Values estimated by a neural network for known or invented materials (not first-principles results)

1. LaRu2/InAlAs2(001) stack: ML-r2SCAN with HSE06 band edges (remark: this method failed a lab check) electron barrier 0.2 eV